Rough figures, taken from calculations and perturbed at random

{"compound": "GaN", "system": "P_N–In_Ga complex", "method": "approximate HSE06", "Eb for p-type limit, EF = Ev (positive = bound) [eV]": -0.04}
{"compound": "baddeleyite-type HfO2", "system": "H_i–Ta_Hf complex", "method": "approximate HSE06", "Eb for (Ta_Hf–H_i)^{••} from Ta_Hf^{•} + H_i^{•} (positive = bound) [eV]": -0.96}
{"compound": "diamond-cubic Ge", "space_group": "Fd-3m", "system": "Sb on Ge's site next to a vacancy of Ge", "method": "approximate HSE06", "Eb for (Sb_Ge–V_Ge)′′ from Sb_Ge^{•} + V_Ge′′′ (positive = bound) [eV]": 1.4}
{"compound": "ordered Hf0.5Zr0.5O2", "space_group": "Pc, No. 7", "system": "H_i–Y_Hf complex, modeled as an ordered alloy", "method": "approximate HSE06", "Eb for (Y_Hf–H_i)′′ from Y_Hf′ + H_i′ (positive = bound) [eV]": 0.39}
{"compound": "beta-Ga2O3", "space_group": "C2/m", "system": "Li on Ga's site next to Zn on Ga's site", "method": "approximate HSE06", "Eb for neutral defects (positive = bound) [eV]": 1.03}